Estimated by a model fitted to DFT

{"formula": "Ni3Sn4(100) (C2/m)/Cu3Ge(001) (Pmmn) interface", "xc": "ML-r²SCAN+rVV10", "separation work [J/m²]": 2.7}